At the ML-r2SCAN level, alpha-dicobalt silicide shows a Drude plasma frequency of 3.08 eV.